Estimated by a model fitted to DFT

According to estimated HSE06, H migration by the interstitial mechanism in SnO2 (space group P42/mnm) (rutile, charge -1) has a migration energy of 0.58 eV.
At the ML-estimated r2SCAN level, the 0 state of Nb(i) in WS2 (space group P63/mmc) (bulk 2H) shows a migration enthalpy of 1.59 eV.
At the surrogate HSE06 level, Zn-site La with an adjacent Zn vacancy in the -1 charge state in zinc-blende ZnSe shows a migration energy of 1.89 eV.
According to ML-predicted r2SCAN, Cd_Al bound to a nearest-neighbour Al vacancy [-4] in wurtzite AlN has an energy barrier for diffusion (excluding formation) of 2.37 eV.
At the estimated r2SCAN level, interstitial Ru atoms carrying total charge 0 in zinc-blende InP shows an activation energy for migration of 0.98 eV.
According to ML-predicted r2SCAN, interstitial Hf with charge +4 in Ge (diamond-cubic) has a migration barrier of 1.29 eV.
At the ML-estimated r2SCAN level, Sb interstitial, q = -1 in bulk 2H-MoS2 shows a rate-limiting migration barrier of 1.01 eV.
According to ML-estimated r²SCAN, migration of the vanadium interstitial in germania (space group P3121) (α-quartz, charge state +1) has a migration barrier of 0.63 eV.
At the estimated r2SCAN level, As_Mg with a neighbouring V_Mg in the -1 charge state in MgO (space group Fm-3m) (rock-salt) shows a migration barrier of 2.41 eV.
At the estimated r2SCAN level, Te in interstitial configuration, q = 0 in tetragonal SrTiO3 shows a migration barrier of 1.17 eV.
At the ML-estimated r2SCAN level, B substituting Ta and migrating via a Ta vacancy in Ta (space group Im-3m) (bcc) shows a rate-limiting migration barrier of 1.19 eV.
At the ML-predicted r2SCAN level, interstitial Cu atoms in the 0 charge state in cubic BN shows a kinetic barrier to long-range diffusion of 0.59 eV.
At the surrogate r2SCAN level, arsenic migration by the interstitial mechanism in LaAlO3 (space group R-3c) (rhombohedral, charge +5) shows an energy barrier for diffusion (excluding formation) of 2.69 eV.
At the ML-r2SCAN level, substitutional I on the Si sublattice diffusing with a Si vacancy in charge state +1 in 3C-SiC shows a migration energy of 5.72 eV.
At the ML-r2SCAN level, the Hf_B-V_B pair [-4] in BAs (zinc-blende) shows a migration energy of 3.72 eV.
At the surrogate HSE06 level, Fe atom at an interstitial site in the +2 charge state in garnet Y3Al5O12 shows a diffusion barrier of 0.8 eV.